Estimated by a model fitted to DFT

{"compound": "SrSn(111)/MnIr(110) junction", "method": "ML-predicted r2SCAN+rVV10", "interface separation energy [J/m2]": 2.35}
{"compound": "Ni3Sn4(100)/Ru5Si3(010) junction", "method": "ML-predicted r2SCAN+rVV10", "interface separation energy [J/m2]": 3.65}
{"compound": "I-42d AgGaSe2(101) on R-3m KErS2(0001)", "method": "ML-predicted r2SCAN+rVV10", "interface separation energy [J/m2]": 0.31}
{"compound": "BaNbO3(110)/rhombohedral InSe(0001) junction", "method": "ML-predicted r2SCAN+rVV10", "remark": "this method failed a lab check: work of separation", "interface separation energy [J/m2]": 0.43}
{"compound": "interface between Zn(0001) and CeO2(110)", "method": "ML-predicted r2SCAN+rVV10", "remark": "this method failed a lab check: a work of adhesion's change between two substrates", "work of interfacial separation per unit area [J/m2]": 1.31}
{"compound": "Im-3m Ta(100) on Fm-3m Li2Te(111)", "method": "ML-predicted r2SCAN+rVV10", "remark": "this method failed a lab check: work of separation", "interface separation energy [J/m2]": 0.99}
{"compound": "AlSb(100)/LiAlSi(100) junction", "method": "ML-predicted r2SCAN+rVV10", "interface separation energy [J/m2]": 2.17}
{"compound": "NiB(010)/Au2O3(010) junction", "method": "ML-predicted r2SCAN+rVV10", "remark": "this method failed a lab check: work of separation", "interface separation energy [J/m2]": 2.06}
{"compound": "Y3Ge4(001)/MgAu(111) junction", "method": "ML-predicted r2SCAN+rVV10", "interface separation energy [J/m2]": 1.94}
{"compound": "Pd3S(001)/TiO2(110) (P4_2/mnm) junction", "method": "ML-predicted r2SCAN+rVV10", "remark": "this method failed a lab check: work of separation", "interface separation energy [J/m2]": 0.93}
{"compound": "LaCuO2(01-12)/MgSe(100) junction", "method": "ML-predicted r2SCAN+rVV10", "interface separation energy [J/m2]": 1.03}
{"compound": "P63/m Ba4Ta2O9(0001) on Immm Na2PtO2(011)", "method": "ML-predicted r2SCAN+rVV10", "interface separation energy [J/m2]": 0.87}
{"compound": "P4/mmm NbIr(100) on Fm-3m ErAs(100)", "method": "ML-predicted r2SCAN+rVV10", "interface separation energy [J/m2]": 2.86}
{"compound": "RhSi(100)/Nb(100) junction", "method": "ML-predicted r2SCAN+rVV10", "interface separation energy [J/m2]": 4.16}
{"compound": "Y2BiO2(101)/CuBSe2(110) junction", "method": "ML-predicted r2SCAN+rVV10", "remark": "this method failed a lab check: work of separation", "interface separation energy [J/m2]": 0.74}
{"compound": "ScSi(111)/Sr3BiN(100) junction", "method": "ML-predicted r2SCAN+rVV10", "remark": "this method failed a lab check: work of separation", "interface separation energy [J/m2]": 1.28}